Crystal, Space group, Method, Bulk modulus [GPa]
Be3Re2, R-3m, ML-r²SCAN+rVV10, 248
InIrNd, P-62m, ML-r2SCAN, 111